formula; space group; functional; reflectivity for light of wavelength 633 nm [%]
Ti2Pd3Si2; I4/m; ML-DFT (r2SCAN); 53.9
ZrB2; I-4; ML-DFT (r2SCAN); 52.3
La2Pd4Ge3P; P-4m2; ML-DFT (r2SCAN); 51.4
Sc2Ti3InRh14; P-31m; ML-DFT (r2SCAN); 62.5
Ba2CoGa; Amm2; ML-DFT (r2SCAN); 49.5
Au2Pd3Si; P6_3/mmc; ML-DFT (r2SCAN); 60.6
BaCu4Ni2Ge2Ir; Ibam; ML-DFT (r2SCAN); 57.8
YMoMnSi2; I-4m2; ML-DFT (r2SCAN); 51.3